According to ML-DFT (r2SCAN), Y<sub>2</sub>Nb<sub>4</sub>Ga<sub>3</sub>C<sub>3</sub> (yttrium niobium gallium carbide) (space group P4/nmm, No. 129) has an absorptance averaged over the solar spectrum in the opaque limit of 46.3 %. At the ML-DFT (r2SCAN) level, intermetallic LaLuIr<sub>4</sub> (space group F-43m, No. 216) shows an absorptance averaged over the solar spectrum in the opaque limit of 32.7 %. According to ML-DFT (r2SCAN), Y<sub>2</sub>Mg<sub>3</sub>Si (yttrium magnesium silicide) (space group Pmm2, No. 25) has an absorptance averaged over the solar spectrum in the opaque limit of 42.5 %. At the ML-DFT (r2SCAN) level, HoZrIrPtRh (space group P4<sub>2</sub>/mmc, No. 131) shows an absorptance averaged over the solar spectrum in the opaque limit of 42.6 %. According to ML-DFT (r2SCAN), K<sub>6</sub>As<sub>3</sub>P<sub>2</sub>S (space group C2/m, No. 12) has an absorptance averaged over the solar spectrum in the opaque limit of 80.8 %. At the ML-DFT (r2SCAN) level, Hf<sub>2</sub>MgC (hafnium magnesium carbide) (space group P6<sub>3</sub>/mmc, No. 194) shows an absorptance averaged over the solar spectrum in the opaque limit of 46.7 %. At the ML-DFT (r2SCAN) level, Ti<sub>3</sub>LiN (titanium lithium nitride) (space group Pm-3m, No. 221) shows an absorptance averaged over the solar spectrum in the opaque limit of 46.1 %. At the ML-DFT (r2SCAN) level, intermetallic Ca<sub>3</sub>TaRh<sub>4</sub> (space group P4/mmm, No. 123) shows an absorptance averaged over the solar spectrum in the opaque limit of 41.0 %. At the ML-DFT (r2SCAN) level, Ba<sub>8</sub>RhF<sub>2</sub>Pt (space group Cmmm, No. 65) shows an absorptance averaged over the solar spectrum in the opaque limit of 55.2 %. According to ML-DFT (r2SCAN), Pt<sub>3</sub>GaSi<sub>2</sub> (platinum gallium silicide) (space group P2<sub>1</sub>/m, No. 11) has an absorptance averaged over the solar spectrum in the opaque limit of 46.6 %. At the ML-DFT (r2SCAN) level, intermetallic CaMgAuZn<sub>2</sub> (space group I-4m2, No. 119) shows an absorptance averaged over the solar spectrum in the opaque limit of 20.8 %. According to ML-DFT (r2SCAN), intermetallic Sc<sub>2</sub>RhAg<sub>5</sub> (space group Pbam, No. 55) has an absorptance averaged over the solar spectrum in the opaque limit of 42.9 %.